Surrogate-model predictions

Y2GeO5(20-1) grown on YOF(0001); ML-predicted r2SCAN+rVV10; interfacial work of separation: 1.18 J m-2
CoGe(110) grown on BAs(110); ML-predicted r2SCAN+rVV10 (remark: this method failed a lab check: work of separation); interfacial work of separation: 2 J m-2
Fm-3m Au(100) on Pm-3n Mo3Si(100); ML-predicted r2SCAN+rVV10; interfacial work of separation: 3.43 J m-2
Fd-3m C(110) on P42/nmc HfO2(001); ML-predicted r2SCAN+rVV10; interfacial work of separation: 2.25 J m-2
P6/mmm TiB2(10-11) on Pm-3m MgAu(111); ML-predicted r2SCAN+rVV10; interfacial work of separation: 2.16 J m-2
PtGe2(101) grown on CaCd2Sb2(10-11); ML-predicted r2SCAN+rVV10 (remark: this method failed a lab check: work of separation); interfacial work of separation: 1.04 J m-2
ZrMo2(111) grown on K2S(111); ML-predicted r2SCAN+rVV10 (remark: this method failed a lab check: work of separation); interfacial work of separation: 1.31 J m-2
Rh(110) grown on Na(110); ML-predicted r2SCAN+rVV10; interfacial work of separation: 1.85 J m-2
V3S(110) grown on MoGe2(001); ML-predicted r2SCAN+rVV10; interfacial work of separation: 3.2 J m-2
Pd3Sn(111) grown on CaMg2Sb2(0001); ML-predicted r2SCAN+rVV10 (remark: this method failed a lab check: work of separation); interfacial work of separation: 1.41 J m-2
NdZn(100) grown on Cu2ZnGeS4(001); ML-predicted r2SCAN+rVV10 (remark: this method failed a lab check: work of separation); interfacial work of separation: 2.72 J m-2
GaF3(10-14) grown on CdO(100); ML-predicted r2SCAN+rVV10; interfacial work of separation: 0.77 J m-2
Na(110) on top of YB-terminated aluminium diboride-structured YB2(11−21); ML-predicted r2SCAN+rVV10 (remark: this method has passed no lab check, and failed one on pairs that react); interfacial work of separation: 0.94 J m-2
Fe(110) on top of zircon-structured ScPO4(100); ML-predicted r2SCAN+rVV10 (remark: this method failed a lab check: a work of adhesion's change between two substrates); interfacial work of separation: 0.99 J m-2
Au(001) on AlF3(10−10) (rhombohedral trifluoride structure); ML-predicted r2SCAN+rVV10 (remark: this method failed a lab check: a work of adhesion's change between two substrates); interfacial work of separation: 0.24 J m-2
Sn(100) on ZrO2(001) (baddeleyite structure); ML-predicted r2SCAN+rVV10 (remark: this method failed a lab check: a work of adhesion's change between two substrates); interfacial work of separation: 0.62 J m-2